Formula, Theory, Interfacial energy σ [J m⁻²]
GaN (000-1) with a ZrRuSi overlayer, ML-r²SCAN, 0.31
Cd₂SeTe (110) with a Nb₄N₅ overlayer, ML-r²SCAN, 1.42
GdSi on Ga2AsP(110), ML-r²SCAN, -0.50
β-Ga₂O₃ (-201) with a Pd₅In₃ overlayer, ML-r²SCAN, 1.42
c-BN (001) with an Yb overlayer, ML-r²SCAN, 2.07
β-Ga₂O₃ (-201) with an ErGa₂ overlayer, ML-r²SCAN, -1.69
CoAl on InP(001), ML-r²SCAN, 1.17
ZrB2 on InAlAs2(001), ML-r²SCAN, 1.62